Estimates from a network trained on simulations for materials that may not exist (not calculations)

## In0.125Ga0.875As0.6875P0.3125/AlAs (substrate: Si0.25Ge0.75(001))
ML-HSE06+SOC results
remark: this method failed a lab check
electron barrier from the first layer into the second: 0.0 eV

## AlAs0.25Sb0.75/Al0.8125Ga0.1875Sb (substrate: InAs(110))
ML-HSE06+SOC results
remark: this method failed a lab check
electron barrier from the first layer into the second: 0.0 eV

## GaAs/AlAs0.25Sb0.75 (substrate: GaAs(001))
ML-HSE06+SOC results
remark: this method failed a lab check
electron barrier from the first layer into the second: 0.0 eV

## CdSe/Al0.9375Ga0.0625As0.9375Sb0.0625 (substrate: In0.3125Al0.6875As(110))
ML-HSE06+SOC results
remark: this method failed a lab check
electron barrier from the first layer into the second: 1.0 eV

## MgTe/MgSe0.3125Te0.6875 (substrate: CdTe(001))
ML-HSE06+SOC results
remark: this method failed a lab check
electron barrier from the first layer into the second: -0.3 eV

## AlSb/In0.1875Al0.5625Ga0.25As0.4375Sb0.5625 (substrate: InAs(110))
ML-HSE06+SOC results
remark: this method failed a lab check
electron barrier from the first layer into the second: -0.4 eV

## In0.1875Al0.8125As0.0625Sb0.9375/InAs0.8125Sb0.1875 (substrate: GaSb(001))
ML-HSE06+SOC results
remark: this method failed a lab check
electron barrier from the first layer into the second: -1.4 eV

## In0.6875Ga0.3125As/In0.5625Al0.4375As0.9375P0.0625 on In0.25Al0.75Sb(001)
ML-HSE06+SOC results
remark: this method failed a lab check
electron barrier from the first layer into the second: 0.6 eV

## InAs/GaAs0.25Sb0.75 (substrate: GaSb(110))
ML-HSE06+SOC results
remark: this method failed a lab check
electron barrier from the first layer into the second: 0.5 eV

## In0.75Al0.25As/AlAs on GaAs(001)
ML-HSE06+SOC results
remark: this method failed a lab check
electron barrier from the first layer into the second: 0.4 eV

## GaAs0.5Sb0.5/AlAs0.75Sb0.25 (substrate: GaAs0.5Sb0.5(001))
ML-HSE06+SOC results
remark: this method failed a lab check
electron barrier from the first layer into the second: 0.2 eV

## In0.0625Al0.9375P/Si0.75Sn0.25 (substrate: Ge(110))
ML-HSE06+SOC results
remark: this method failed a lab check
electron barrier from the first layer into the second: -0.1 eV

## In0.875Ga0.125As/In0.5Al0.5As (substrate: GaSb(001))
ML-HSE06+SOC results
remark: this method failed a lab check
electron barrier from the first layer into the second: 0.6 eV

## GaP0.4375Sb0.5625/In0.875Ga0.125As0.3125P0.6875 on InP(110)
ML-HSE06+SOC results
remark: this method failed a lab check
electron barrier from the first layer into the second: -0.5 eV

## GaAs0.75P0.25/In0.1875Al0.625Ga0.1875As (substrate: GaP0.9375Sb0.0625(001))
ML-HSE06+SOC results
remark: this method failed a lab check
electron barrier from the first layer into the second: -0.3 eV

## AlP/In0.3125Al0.1875Ga0.5P (substrate: InP(001))
ML-HSE06+SOC results
remark: this method failed a lab check
electron barrier from the first layer into the second: 0.4 eV

## Al0.25Ga0.75As0.25Sb0.75/GaSb (substrate: GaSb(001))
ML-HSE06+SOC results
remark: this method failed a lab check
electron barrier from the first layer into the second: 0.1 eV

## GaAs0.25Sb0.75/AlP (substrate: GaAs(001))
ML-HSE06+SOC results
remark: this method failed a lab check
electron barrier from the first layer into the second: -0.5 eV

## Al0.5625Ga0.4375As0.0625Sb0.9375/InAs on In0.875Al0.125As(001)
ML-HSE06+SOC results
remark: this method failed a lab check
electron barrier from the first layer into the second: -1.3 eV

## In0.25Ga0.75As0.3125P0.6875/In0.25Al0.625Ga0.125As0.1875P0.8125 (substrate: GaAs(110))
ML-HSE06+SOC results
remark: this method failed a lab check
electron barrier from the first layer into the second: 0.0 eV

## Si0.15625Ge0.75Sn0.09375/Sn on GaAs(001)
ML-HSE06+SOC results
remark: this method failed a lab check
electron barrier from the first layer into the second: 0.0 eV

## In0.5625Al0.125Ga0.3125As/Hg0.4375Cd0.25Mg0.3125S0.875Se0.125 on Zn0.375Cd0.625Se(001)
ML-HSE06+SOC results
remark: this method failed a lab check
electron barrier from the first layer into the second: -0.2 eV

## InAs/Hg0.125Zn0.5625Cd0.1875Mg0.125Se on InP(110)
ML-HSE06+SOC results
remark: this method failed a lab check
electron barrier from the first layer into the second: 0.3 eV

## Ge/Si0.5Ge0.5 (substrate: Si0.96875Ge0.03125(001))
ML-HSE06+SOC results
remark: this method failed a lab check
electron barrier from the first layer into the second: -0.2 eV